Approximate values from a learned model for materials that may not exist.

Sr3Zn3Ga6Re3Pt10 [P-3m1], (0001) face
functional: ML-DFT (r2SCAN)
workfunction: 2.68 eV

As(0001)/single-layer GaTe
functional: ML-r2SCAN+rVV10 with HSE06 band edges
remark: this method failed a lab check
ΦBn: 0.68 eV

Mo3O8F2 [P1]
functional: ML-DFT (r2SCAN)
bulk modulus B: 33.5 GPa

K2PbIn2O6 [Cmcm]
functional: ML-hybrid DFT (HSE06)
predicted band-gap energy: 2.96 eV

Ni7Cu2 [P-3m1]
functional: ML-DFT (r2SCAN)
rigidity modulus: 93 GPa

V [Im-3m], dilute Ga solute
functional: ML-DFT (r2SCAN)
dissolution energy from the elemental solute: -0.95 eV

NbRh4In3 [Im-3m]
functional: ML-DFT (r2SCAN)
predicted band-gap energy: 0.00 eV

amorphous Sc0.6Si0.4S1.7 on GaN
functional: ML-r2SCAN with hybrid band edges
remark: a learned potential made the glass; this method failed a lab check
electron injection barrier: 1.62 eV

Ni2GaAlSb [P3m1], (01-11) face
functional: an ML model of the study of adsorption in HSE06+D4 (starting from r2SCAN's structures)
ΔE_ads of H (HSE06-D4): -0.28 eV

TaW2Mn4 [Immm], (1 1 2) face
functional: ML-DFT (r2SCAN)
workfunction: 4.43 eV

ordered CrGaSe2.25S0.75 [R3m], (0001) face
functional: an ML model of the study of adsorption in HSE06 (starting from r2SCAN+rVV10's structures)
ΔE_O* (HSE06): 2.33 eV

Au3SnP7 [P21/m], Ge substituting for P
functional: ML-hybrid DFT (HSE06)
remark: further charges may be stable
(0/1-) defect level above the top of the valence band: 0.00 eV

In0.1875Ga0.8125As0.0625Sb0.9375/GaSb on MgSe(001)
functional: ML-HSE06 + spin-orbit coupling
remark: this method failed a lab check
CBM of GaSb relative to In0.1875Ga0.8125As0.0625Sb0.9375: 0.18 eV

AgMg2GaTe4 [I-42m], one silver and one magnesium atom with their lattice sites swapped, charge: 0
functional: ML-r2SCAN+rVV10
total energy change on exchanging the positions of two nearby atoms: 0.29 eV

TiRe on SiGe(001)
functional: ML-DFT (r2SCAN)
specific interface energy γi: 0.41 J/m²

Cu2ZnHfTe4 [P-42m]
functional: ML-r2SCAN+rVV10 and HSE06
high-frequency dielectric constant ε∞: 7.69

Mn2NiN [P63/mmc], (0001) face
functional: ML-RPBE
E_ads(H) from RPBE: -0.58 eV

Y2IrAlH12 [I-42d], (1 1 0) face
functional: ML-DFT (r2SCAN)
E_vac − E_VBM: 6.12 eV

ordered Na0.2Li0.8Mg0.8Zn1.2AlTe4 [I-4], (1 2 1) face
functional: ML-DFT (r2SCAN)
E_surf: 0.38 J/m²

La5Gd3ZrAg3Te15 [R-3m]
functional: ML-r2SCAN+rVV10
predicted band-gap energy: 0.00 eV

Ga0.875In0.125As/Ga0.9375Al0.0625As on Si0.34375Ge0.65625(001)
functional: ML-HSE06 + spin-orbit coupling
remark: this method failed a lab check
VBM of In0.125Ga0.875As relative to Al0.0625Ga0.9375As: 0.11 eV

V4Pb3S3ClO13 [C2]
functional: ML-r2SCAN+U
rigidity modulus: 22.1 GPa

β-AlGa0.75In0.25O3/β-Al1.25In0.25Ga0.5O3 on β-Al0.5In0.5GaO3(010)
functional: an ML model of a dielectric-dependent hybrid + spin-orbit coupling
remark: this method failed a lab check
CBM of β-Al1.25In0.25Ga0.5O3 relative to β-AlIn0.25Ga0.75O3: 0.11 eV

AlAs/Mg0.125Zn0.875Se on Si0.5Ge0.5(110)
functional: ML-HSE06 + spin-orbit coupling
remark: this method failed a lab check
VBM of AlAs relative to Zn0.875Mg0.125Se: 0.63 eV

PbLa2O5 [Pmc21]
functional: ML-r2SCAN+U
static dielectric constant: 20.8

KLi4Tl3Ge3Te7 [P21]
functional: ML-DFT (r2SCAN)
mh*: 0.78 mₑ

C8H7Sc3O [P21/c]
functional: ML-r2SCAN+rVV10
mh*: 2.41 mₑ

ScAuRh [Pnma]
functional: ML-DFT (r2SCAN)
plasma frequency ωp: 3.63 eV

β-Al1.25In0.25Ga0.5O3/β-Ga0.5Al1.5O3 on β-Al0.5Ga1.5O3(−201)
functional: an ML model of a dielectric-dependent hybrid + spin-orbit coupling
remark: this method failed a lab check
CBM of β-Al1.5Ga0.5O3 relative to β-Al1.25In0.25Ga0.5O3: 0.46 eV

HfW2V3O12 [Pma2], (0 1 0) face
functional: ML-DFT (r2SCAN)
workfunction: 5.01 eV

amorphous silicon tantalum yttrium oxynitride (Ta/(Si+Ta+Y) = 0.18, Y/(Si+Ta+Y) = 0.16, N/(N+O) = 0.3)
functional: an ML model of a learned potential
density (d): 4.12 g/cm3

TiZn3CdAgTe7 [P-42m]
functional: ML-r2SCAN+rVV10
remark: without LO-TO splitting
highest phonon wavenumber at q = 0 (without LO–TO splitting): 251 cm^-1